Surrogate-model predictions

ML-estimated r²SCAN+rVV10 gives F-43m SiC(100) on Fm-3m ZrO2(111) an interfacial work of separation of 3.04 J m-2.